# Predictions of a model fitted to DFT for materials that may not exist

Crystal & Symmetry & Method & low-frequency dielectric constant \\
\hline
RbPr2VSnSe2S12 & P-1, No. 2 & ML-r2SCAN and HSE06 & 9.7 \\
Li7AsO6 & R3 & ML-r2SCAN & 9.3 \\
AlIrO3(OH) & Pmc21, No. 26 & ML-r2SCAN+U, with HSE06's ε∞ & 12.1 \\
Ga19Se19S3 & R-3, No. 148 & ML-r2SCAN & 9.2 \\
AuSiNS & P21/c, No. 14 & ML-r2SCAN and r2SCAN+rVV10 & 6.9 \\
CuSrMgSeO6 & F-43m & ML-r2SCAN & 18.5 \\
RbSb2Se4 & P-1, No. 2 & ML-r2SCAN & 26.7 \\
Mg4Zr3Be9Si3C2N14 & Pc, No. 7 & ML-r2SCAN & 18.3 \\